Compound; Symmetry; Theory; Refractive index at long wavelengths
monoclinic C12H10O2TlS2; P21/c, #14; ML-r2SCAN+rVV10 shifted to the HSE06 gap; 2.05
Ba4TaNbO9; P-3c1; ML-r2SCAN shifted to the HSE06 gap; 2.00
tetragonal Sc2ReO5; I4/m, #87; ML-r2SCAN shifted to the HSE06 gap; 2.36
triclinic C30H28MgN8O6S2; P-1, #2; ML-r2SCAN+rVV10 shifted to the HSE06 gap; 1.80